Within ML-GW (G0W0 from r2SCAN), RbCaCoF$_6$ (C2/c) is found to have an estimated band gap with SOC of 5.2 eV.

Within ML-r²SCAN, ZrAu$_3$ (Pmmn) is found to have an estimated band gap with SOC of 0.0 eV.

Within ML-HSE06, Y$_7$Sc$_7$Bi$_2$Br$_{48}$ (P1) is found to have an estimated band gap with SOC of 3.5 eV.

Within ML-r2SCAN+rVV10, Pb$_2$IBrF$_2$ (P4mm) is found to have an estimated band gap with SOC of 2.1 eV.

BiMgZnInO$_6$ (Pna2$_1$) was studied in ML-HSE06, where its estimated band gap with SOC equals 2.2 eV.

PbW16O42(Sb2O7)2 (C2/m) was studied in ML-r2SCAN+U, where its estimated band gap with SOC equals 1.6 eV.

Within ML-r²SCAN, Sr2Hf7GaFePdPt4 (P-4m2) is found to have an estimated band gap with SOC of 0.0 eV.

Within ML-HSE06, NaLi$_2$VF$_6$ (R3) is found to have an estimated band gap with SOC of 3.8 eV.

Within ML-HSE06, Ca$_3$ZrTi$_2$O$_9$ (P-3m1) is found to have an estimated band gap with SOC of 3.9 eV.

FrMo6CI12 (R-3) was studied in ML-r2SCAN+rVV10, where its estimated band gap with SOC equals 0.6 eV.

Within ML-r²SCAN, Rh$_2$PtSi$_4$ (R-3m) is found to have an estimated band gap with SOC of 0.0 eV.

Within ML-HSE06+D3, zinc blende silver(I) bromide is found to have an estimated band gap with SOC of 2.3 eV.

Within ML-HSE06, C$_{10}$H$_8$F$_3$AsO (P2$_1$/c) is found to have an estimated band gap with SOC of 4.5 eV.

lithium hexafluoroaurate (R-3) was studied in ML-HSE06, where its estimated band gap with SOC equals 4.2 eV.

Within ML-r²SCAN, La4GaNi4GeOs2 (R3m) is found to have an estimated band gap with SOC of 0.0 eV.

NbCoAu (F-43m) was studied in ML-r²SCAN, where its estimated band gap with SOC equals 0.0 eV.